Estimated by a model fitted to DFT

{"formula": "monoclinic hafnium(IV) oxide", "case": "Liᵢ-Liᵢ associate", "xc": "surrogate HSE", "complex binding energy for Liᵢ[-] + Liᵢ[+] → (Liᵢ–Liᵢ)[0] (> 0 is attractive) [eV]": 0.75}
{"formula": "corundum aluminum(III) oxide", "sg": "R3̄c, #167", "case": "diffusion of the Se_O-V_O complex, doubly positive", "xc": "ML-estimated r²SCAN", "migration barrier [eV]": 2.65}
{"formula": "zircon-type ZrSiO₄", "case": "Mo_Si-Ta_Si associate", "xc": "ML-estimated HSE", "complex binding energy for neutral defects (> 0 is attractive) [eV]": 0.67}
{"formula": "4H-SiC", "sg": "P63mc", "case": "Cl on C's site next to O on C's site", "xc": "ML-estimated HSE", "remark": "shallow levels aren't counted", "(5+/3+) level relative to the valence band maximum [eV]": 0.49}
{"formula": "zinc-blende boron monoarsenide", "case": "Si_B-Y_B associate", "xc": "ML-estimated HSE", "complex binding energy for Fermi energy at the valence band edge (> 0 is attractive) [eV]": -0.04}
{"formula": "diamond cubic elemental silicon", "case": "P_Si-Niᵢ associate", "xc": "ML-HSE", "complex binding energy for neutral defects (> 0 is attractive) [eV]": -0.07}
{"formula": "rutile SnO2", "sg": "P42/mnm", "case": "Br on O's site next to interstitial Ni", "xc": "ML-predicted HSE", "complex binding energy for neutral defects (> 0 is attractive) [eV]": 0.26}
{"formula": "monoclinic zirconium(IV) oxide", "sg": "P2₁/c, #14", "case": "Ti_Zr-Feᵢ associate", "xc": "ML-HSE", "remark": "shallow levels aren't counted", "(+/0) level relative to the valence band maximum [eV]": 3.3}
{"formula": "ordered Hf₀.₅Zr₀.₅O₂", "sg": "Pc, #7", "case": "K_Hf-Re_Zr associate, chemically ordered alloy", "xc": "ML-estimated HSE", "complex binding energy for K_Hf[3-] + Re_Zr[3+] → (K_Hf–Re_Zr)[0] (> 0 is attractive) [eV]": 1.92}
{"formula": "carbon", "sg": "Fd3̄m, #227", "case": "Ge_C-Re_C associate", "xc": "estimated HSE", "complex binding energy for Ge_C[0] + Re_C[-] → (Ge_C–Re_C)[-] (> 0 is attractive) [eV]": 0.01}
{"formula": "Sc2O3", "sg": "Ia-3", "case": "Ba migration by the interstitial mechanism, bixbyite, charge +2", "xc": "ML-r²SCAN", "migration barrier [eV]": 2.19}
{"formula": "α-quartz silicon(IV) oxide", "sg": "P3₂21, #154", "case": "S_O-Fᵢ associate", "xc": "surrogate HSE", "complex binding energy for neutral defects (> 0 is attractive) [eV]": 1.96}